Estimates only: a machine-learned model predicted what each named method would give, and no value below is a calculation or measurement. Some random noise has been added.

As for a single SeMg3V defect in Ge, the total neutral-cluster binding energy with estimated HSE06 comes out at about 5.2 eV.
The interstitial trapping energy obtained with estimated HSE06 for a vacancy whose nearest neighbours include four B in germanium after capturing an extra B atom between lattice sites (remark: all defects neutral) is 3.7 eV.
Property: pairing energy (isolated neutral defects minus neutral pair, positive if bound); system: the nearest-neighbour configuration of Fe at a site normally held by Ti and Te at a site normally held by O in TiO2 (P42/mnm); estimated HSE06 value: about 2.0 eV.
If estimated HSE06 is used for an extra O atom between lattice sites and the Au_i defect on neighbouring sites in InP, the resulting neutral complex binding energy is about 1.28 eV.
We consider the Au interstitial sitting between the ZrVSi film and the Si(001) surface (remark: an idealized interface), for which the estimated r2SCAN interfacial segregation energy is -1.5 eV.
